To the reader: each result here is what a machine-learned model estimates the named functional would give, not a calculation or measurement. Some random noise has been added.

Applied to a vacancy of Sc next to In on Sc's site in cubic Sc2O3 (Ia-3), estimated DFT-HSE06 gives the binding energy E_b (energy cost of separating the pair) for neutral pair from neutral constituents as about -0.1 eV.
If estimated DFT-HSE06 is used for Ba on C's site next to interstitial Ag in C (Fd-3m), the resulting pair binding energy (positive if bound) for neutral pair from neutral constituents is 5.2 eV.
When Fᵢ-Hfᵢ in rutile titanium dioxide is treated with estimated DFT-HSE06, the complex binding energy (neutral pair from neutral constituents, positive means attraction) is 3.7 eV.
Estimated binding energy (positive if they attract) (between neutral defects) for the carbon–tungsten complex (C_{S}–W_{i}) in zincblende zinc sulphide (No. 216) (estimated DFT-HSE06): 4.8 eV.
Estimated DFT-HSE06 binding energy (neutral pair from neutral constituents, positive = bound) for La on Ga's site next to O on P's site in zinc-blende GaP (F-43m): 1.8 eV.
The estimated DFT-HSE06 result for the association energy for neutral pair from neutral constituents (positive = bound) of the (C_As + O_i) complex in cubic BAs (#216) is 1.35 eV.
In this work, the binding energy E_b (neutral defects, > 0 is attractive) for Ni on Hf's site next to interstitial S in HfO2 (Pca21) at the estimated DFT-HSE06 level is 3.84 eV.
Based on estimated DFT-HSE06, the E_b (positive if bound) for neutral pair from neutral constituents for a pair made of a substitutional Sb impurity at the O site and a Sc interstitial defect in A-La2O3 is estimated at about 3.5 eV.
For the Au-Li pair (Au<sub>Ga</sub>–Li<sub>i</sub>) in beta-Ga<sub>2</sub>O<sub>3</sub>, we find the estimated DFT-HSE06 pair binding energy (neutral pair from neutral constituents, isolated defects minus complex) to be 2.47 eV.
Estimated Eb (neutral pair from neutral constituents, positive = bound) for the complex formed by a Ga atom occupying a Zn lattice site and a H atom occupying a Te lattice site in zinc blende ZnTe (estimated DFT-HSE06): about 1.31 eV.
Property: neutral binding energy (referenced to the two isolated neutral defects, positive if pairing is favoured); system: the Au_Te substitutional defect and one scandium atom adsorbed on the sheet on neighbouring sites in MoTe2 monolayer; estimated DFT-HSE06 value: about 1.82 eV.
At the estimated DFT-HSE06 level, the E_bind (energy cost of separating the pair) for neutral defects for a Zr–Ni defect pair (Zr_i–Ni_i) in ceria (CeO2) is about 0.69 eV.
At the estimated DFT-HSE06 level, the binding energy (positive if they attract) (between neutral defects) for As incorporated on the F sublattice complexed with Be incorporated on the Ca sublattice in CaF2 (calcium fluoride) (Fm-3m) is about 2.41 eV.
Based on estimated DFT-HSE06, the association energy (> 0 is attractive) for neutral defects for the As_O-Mn_i complex in bixbyite indium oxide (#206) is estimated at 1.51 eV.
For a pair made of a substitutional Cl impurity at the O site and a substitutional F impurity at the O site in alpha-alumina, we find the estimated DFT-HSE06 complex binding energy (neutral defects, energy cost of separating the pair) to be 0.3 eV.
System: interstitial Hf next to interstitial Nb in zinc-blende ZnS (F-43m); functional: estimated DFT-HSE06; binding energy (> 0 is attractive) for neutral defects: 2.36 eV.
The predicted binding energy (drop in energy from two distant neutral defects to one neutral pair) for a defect pair in MoS2 monolayer with rhenium occupying one Mo site next to the calcium-on-Mo substitution, using estimated DFT-HSE06, is 0.94 eV.
